These calculated values have been blurred a little, so none is exact.

If approximate PBE0 is used for Ti on Hf's site in HfZrO4 (Pc, an ordered alloy), the resulting transition level above valence band (+1/0) is 0.6 eV.
For diffusion of Ca-site Zn via Ca vacancies in CaF2 (calcium difluoride) (Fm-3m, no. 225, fluorite-type, -2 charge state), we find the approximate r²SCAN migration barrier (in all three dimensions) to be 1.8 eV.
Evaluating the conduction offset (film less substrate) for InGaO3(0001)/BiO2(100) with approximate r²SCAN+rVV10 with HSE06 band edges gives 1.1 eV.
Approximate r²SCAN+rVV10 with HSE06 band edges conduction offset (film less substrate) for P21/c HfO2(11-1) on P-4m2 HgCdTe2(001) [zincblende (100)]: about 1.7 eV.
If approximate r²SCAN is used for a Mg–Ti defect pair (Mg_Hf–Ti_Hf) in ordered Hf0.5Zr0.5O2 (Pc, no. 7, an ordered alloy), the resulting metastable transition level above valence band (-1/-2) is about 0.2 eV.
Estimated work of separation for ZrSe2(0001) with a CuPN2(110) overlayer (approximate r²SCAN+rVV10): 0.6 J/m².
Within the approximate HSE approximation, the migration barrier (along [0 0 1]) for Pd diffusing interstitially in ZrSiO4 (zirconium orthosilicate) (I4_1/amd, no. 141, zircon-type, neutral) takes the value 0.91 eV.
